Please note that all values here are machine-learned estimates of the indicated method's results, not actual calculations or measurements. Some random noise has been added.

Within surrogate HSE06, the pair binding energy (neutral defects, > 0 is attractive) for the P_Ge–Cu_i center in zinc-blende SiGe (F-43m, No. 216, ordered alloy phase) comes to about 0.50 eV.
For the interface segregation energy (lowest-energy interface site minus semiconductor bulk site) of substitutional N on the Si site at the Sn/Si(111) interface (remark: an idealized interface), surrogate r2SCAN yields about -1.5 eV.
In the case of Cu(001)/Al-terminated V2AlC(0001) with F at a dose of 7.0e14 cm^-2 between film and substrate (remark: this method has passed no lab check, and failed one on pairs that react), the relaxed work of adhesion from surrogate r2SCAN+rVV10 is about 1.28 J/m².
The surrogate r2SCAN number for the relaxed work of separation (cost per unit area of detaching the film, with the impurity on the more favourable face) of the Cd(0001)-on-YF3(010) interface carrying 6.0 atoms/nm² of Si (remark: not checked against measurements) is 0.04 J/m².
Modelling a complex of the Mo vacancy and an extra B atom on the monolayer at nearest-neighbour separation in ML MoS2 (remark: all defects neutral) with surrogate HSE06, one finds that the defect-defect binding energy is 4.7 eV.
If surrogate HSE06 is used for a substitutional Zn impurity at the Ge site complexed with a substitutional In impurity at the Si site (Zn_Ge–In_Si) in zinc-blende Si0.5Ge0.5 (F-43m, No. 216, ordered alloy structure), the resulting complex binding energy (neutral defects, > 0 is attractive) is 0.2 eV.
In surrogate HSE06, the total binding energy (fully separated minus clustered, neutral charge states throughout) associated with a monovacancy with two Ga and one P substituted in its first shell in diamond-cubic germanium (No. 227) is 3.05 eV.
